Machine-learning estimates, not calculations

| Crystal | Theory | Remark | Result |
|---|---|---|---|
| MoGe₂(001) with an In(001) overlayer | ML-r²SCAN+rVV10 | - | separation work 2.5 J/m^2 |
| Ni(111) on monazite-structured LaPO₄(010) | ML-r²SCAN+rVV10 | this method failed a lab check: a work of adhesion's change between two substrates | ideal work of separation (W_sep) 0.77 J/m^2 |
| P63/mmc Cd(0001) on Pm-3n W(110) | ML-r²SCAN+rVV10 | - | separation work 2.66 J/m^2 |
| V(110) on MgCO3(10−14) (calcite structure) | ML-r²SCAN+rVV10 | this method failed a lab check: a work of adhesion's change between two substrates | ideal work of separation (W_sep) 0.86 J/m^2 |
| TaVO₅(101) with a BaGeO₃(001) overlayer | ML-r²SCAN+rVV10 | - | separation work 0.58 J/m^2 |
| HfSi(210) with an YZn(110) overlayer | ML-r²SCAN+rVV10 | - | separation work 2.51 J/m^2 |
| Nb₃Si(110) with a Ta₂N(101̄0) overlayer | ML-r²SCAN+rVV10 | - | separation work 4.85 J/m^2 |
| Ir₂Si(001) with a Ti₃InN(111) overlayer | ML-r²SCAN+rVV10 | - | separation work 4.62 J/m^2 |